Properties predicted by machine learning for real and hypothetical materials (not first-principles results).

At the ML-r²SCAN+U+rVV10 level, BaAl7In7CoBr46 (C2/c) shows a me* of 20.2 mₑ.

According to ML-HSE, Cu vacancy in AgCuCaOTe4 (I-4) (remark: further charges may be stable) has a (0/1-) acceptor level above the valence band of 0.03 eV.

According to ML-r²SCAN+rVV10 with HSE06 band edges, a P4/nmm LiOH(001)/R-3m Sr2NI(10-11) junction has a valence band step from the substrate to the film of -3.05 eV.

At the ML-HSE06 + SOC level, In0.625Ga0.375P/Al0.625Ga0.375As0.8125P0.1875 on GaAs(001) (remark: this method failed a lab check) shows a conduction band step from the first layer to the second layer of 0.20 eV.

According to ML-r²SCAN+rVV10 with HSE06 band edges, a Pa-3 FeS2(100)/I-42d CuAlSe2(101) junction, fit 2 has a valence band step from the substrate to the film of -0.68 eV.

At the ML-r²SCAN level, the (10-17) surface of YNi2Sr (R-3m) shows an adsorption energy E_ads of O at the r2SCAN level of -2.60 eV.

At the ML-r²SCAN level, SrCa2Al4In2Si18O48 (P-1) shows a me* of 0.57 mₑ.

According to ML-r²SCAN+rVV10 with HSE06 band edges, a Fm-3m HfO2(110)/F-43m GaSb(100) junction, fit 4 has a valence band step from the substrate to the film of -4.14 eV.